Learned estimates of DFT results for real and hypothetical materials.

Task: estimate the ML-r²SCAN result for Ge(SeO3)2 [Pa-3].
Answer: CBM effective mass 0.51 m_e

Task: estimate the ML-r²SCAN result for Y2MgGaRhO7 [Aea2].
Answer: E_form -2.73 eV/atom